Machine-learning estimates for known or invented materials (not simulated directly)

rubidium disulfide [Pbam] by ML-r2SCAN+rVV10 => heat of formation -1.09 eV/atom
Lu<sub>2</sub>Mg<sub>2</sub>O<sub>5</sub> [P2<sub>1</sub>/c] by ML-r2SCAN => heat of formation -3.38 eV/atom